# A fitted model's guesses for real and hypothetical materials (not first-principles results)

1. intermetallic AcErMg4Ag8 (P2/m, no. 10): ML-r2SCAN shear modulus 24 GPa
2. AgTi2O5 (P-1): ML-r2SCAN+U shear modulus 47 GPa
3. yttrium copper indium oxide YCuInO4 (C2/m, no. 12): ML-r2SCAN shear modulus 57 GPa
4. Pb2TiO6 (P41): ML-r2SCAN+rVV10 shear modulus 55 GPa
5. cadmium strontium sulfide CdSrS2 (P-4m2, no. 115): ML-r2SCAN+rVV10 shear modulus 12 GPa
6. lithium beryllium cadmium antimonide LiBe3CdSb3 (Cmcm, no. 63): ML-r2SCAN shear modulus 28 GPa
7. intermetallic Sc6AgGa (I4/mmm, no. 139): ML-r2SCAN shear modulus 38 GPa
8. Ca3GdO3Br3 (Pnma, no. 62): ML-r2SCAN shear modulus 19 GPa
9. Sc3C2N (Immm, no. 71): ML-r2SCAN shear modulus 122 GPa
10. intermetallic Ca2Mg6Zn (C2/m, no. 12): ML-r2SCAN shear modulus 17 GPa
11. RhHf2 (Cmce): ML-r2SCAN shear modulus 49 GPa
12. K2PdH4 (P1): ML-r2SCAN+rVV10 shear modulus 7 GPa
13. SrLaMnRuO6 (Pc, no. 7): ML-r2SCAN+U+rVV10 shear modulus 66 GPa
14. hafnium tungsten boride HfW3B8 (P6/mmm, no. 191): ML-r2SCAN shear modulus 210 GPa
15. TiO(NO2)(NO3) (P-1, no. 2): ML-r2SCAN+U shear modulus 14 GPa
16. lanthanum cadmium aluminum arsenide La5CdAlAs3 (Amm2, no. 38): ML-r2SCAN shear modulus 31 GPa
17. K3RaTm3Ag2O6 (Fmm2, no. 42): ML-r2SCAN shear modulus 25 GPa
18. Cu5Zn4Te3O18 (C2/c, no. 15): ML-r2SCAN+U shear modulus 49 GPa
19. CaLa2S4 (Cmcm): ML-r2SCAN shear modulus 22 GPa
20. Sr2SiSe4 (P21, no. 4): ML-r2SCAN shear modulus 16 GPa
21. C6H6Br2KNO3S (P21/c, no. 14): ML-r2SCAN+rVV10 shear modulus 7 GPa
22. Ga2B4Rh9W3 (C2/m, no. 12): ML-r2SCAN+rVV10 shear modulus 122 GPa
23. Sn2GeCoS4 (Cc): ML-r2SCAN shear modulus 19 GPa
24. nickel diarsenate (I4/mmm, no. 139): ML-r2SCAN shear modulus 78 GPa
25. protactinium beryllium aluminum carbide PaBeAl3C4 (Cm, no. 8): ML-r2SCAN shear modulus 117 GPa
26. La6N5S (C2/m, no. 12): ML-r2SCAN shear modulus 65 GPa
27. SnAl6Au (P4/mmm): ML-r2SCAN shear modulus 28 GPa
28. intermetallic Y4RhGa (C2/c, no. 15): ML-r2SCAN shear modulus 22 GPa
29. intermetallic WPt7 (Fm-3m, no. 225): ML-r2SCAN shear modulus 76 GPa
30. intermetallic Pd4LaGa (P21/m, no. 11): ML-r2SCAN+rVV10 shear modulus 35 GPa
31. Sr6Zn2C (P21/c): ML-r2SCAN+rVV10 shear modulus 10 GPa
32. MgMn2AlSi2 (P4mm): ML-r2SCAN shear modulus 59 GPa